scandium in titanium at 750 K | ML-r²SCAN | segregation free energy at grain boundaries (ΔF_seg): -0.11 eV
tellurium in nickel at 650 K | ML-r²SCAN | segregation free energy at grain boundaries (ΔF_seg): -0.93 eV
bromine in nickel at 800 K | ML-r²SCAN | segregation free energy at grain boundaries (ΔF_seg): -1.24 eV
aluminum in rhodium at 450 K | ML-r²SCAN | segregation free energy at grain boundaries (ΔF_seg): -0.19 eV
potassium in cobalt at 550 K | ML-r²SCAN | segregation free energy at grain boundaries (ΔF_seg): -1.88 eV
Ba in Ag at 600 K | ML-r²SCAN | segregation free energy at grain boundaries (ΔF_seg): -1.36 eV
Na in Au at 450 K | ML-r²SCAN | segregation free energy at grain boundaries (ΔF_seg): -0.26 eV
fluorine in iridium at 800 K | ML-r²SCAN | segregation free energy at grain boundaries (ΔF_seg): -1.48 eV
Ni in Ru at 600 K | ML-r²SCAN | segregation free energy at grain boundaries (ΔF_seg): -0.38 eV
yttrium in platinum at 750 K | ML-r²SCAN | segregation free energy at grain boundaries (ΔF_seg): -0.69 eV
Ge in Cu at 450 K | ML-r²SCAN | segregation free energy at grain boundaries (ΔF_seg): -0.40 eV
Nb in Al at 450 K | ML-r²SCAN | segregation free energy at grain boundaries (ΔF_seg): -0.39 eV
vanadium in palladium at 800 K | ML-r²SCAN | segregation free energy at grain boundaries (ΔF_seg): -0.07 eV
molybdenum in aluminum at 400 K | ML-r²SCAN | segregation free energy at grain boundaries (ΔF_seg): -0.36 eV
manganese in copper at 700 K | ML-r²SCAN | segregation free energy at grain boundaries (ΔF_seg): -0.23 eV
ruthenium in titanium at 750 K | ML-r²SCAN | segregation free energy at grain boundaries (ΔF_seg): -0.53 eV
selenium in ruthenium at 850 K | ML-r²SCAN | segregation free energy at grain boundaries (ΔF_seg): -1.19 eV
zirconium in aluminum at 900 K | ML-r²SCAN | segregation free energy at grain boundaries (ΔF_seg): -0.42 eV
rhodium in palladium at 700 K | ML-r²SCAN | segregation free energy at grain boundaries (ΔF_seg): -0.11 eV
Sn in Cu at 800 K | ML-r²SCAN | segregation free energy at grain boundaries (ΔF_seg): -0.60 eV
nitrogen in palladium at 600 K | ML-r²SCAN | segregation free energy at grain boundaries (ΔF_seg): -0.36 eV
La in Ir at 500 K | ML-r²SCAN | segregation free energy at grain boundaries (ΔF_seg): -2.19 eV
hydrogen in copper at 500 K | ML-r²SCAN | segregation free energy at grain boundaries (ΔF_seg): -0.22 eV
bromine in tantalum at 650 K | ML-r²SCAN | segregation free energy at grain boundaries (ΔF_seg): -1.56 eV
cadmium in molybdenum at 600 K | ML-r²SCAN | segregation free energy at grain boundaries (ΔF_seg): -1.01 eV
barium in tungsten at 700 K | ML-r²SCAN | segregation free energy at grain boundaries (ΔF_seg): -3.07 eV
Sr in Rh at 800 K | ML-r²SCAN | segregation free energy at grain boundaries (ΔF_seg): -1.81 eV
gold in ruthenium at 600 K | ML-r²SCAN | segregation free energy at grain boundaries (ΔF_seg): -0.70 eV
iodine in gold at 550 K | ML-r²SCAN | segregation free energy at grain boundaries (ΔF_seg): -0.71 eV
Ge in Cu at 550 K | ML-r²SCAN | segregation free energy at grain boundaries (ΔF_seg): -0.39 eV
titanium in gold at 850 K | ML-r²SCAN | segregation free energy at grain boundaries (ΔF_seg): -0.12 eV
arsenic in aluminum at 900 K | ML-r²SCAN | segregation free energy at grain boundaries (ΔF_seg): -0.46 eV